Values estimated by a neural network for known or invented materials (not simulated directly).

tetragonal Zr$_{9}$VP$_{3}$C$_{3}$O$_{3}$ (I4/mmm, #139) was studied in ML-r2SCAN, where its incompressibility equals 185 GPa.
Mg5Sc6Zn2CdS17 (Pnma) was studied in ML-r2SCAN+rVV10, where its incompressibility equals 78 GPa.
Within ML-r2SCAN, hexagonal Ca$_{2}$Y$_{4}$Al$_{9}$Zn$_{3}$Ir$_{12}$ (P6$_{3}$/mmc, #194) is found to have an incompressibility of 146 GPa.
Within ML-r2SCAN, rhombohedral WFeRuSi (R3m, #160) is found to have an incompressibility of 255 GPa.